compound & space group & functional & lowest free-carrier plasma energy [eV] \\
\hline
tetragonal TaFe$_{4}$Co & P4/mmm & ML-r²SCAN & 3.47 \\
tetragonal Sr$_{2}$RuIr$_{3}$Sn$_{4}$ & P-4m2 & ML-r²SCAN & 2.08 \\
CaAuGa4 & Cmcm & ML-r²SCAN & 4.29 \\
tetragonal Mg$_{4}$TaTi$_{2}$V$_{2}$Au$_{15}$ & I4/mmm & ML-r²SCAN & 2.15 \\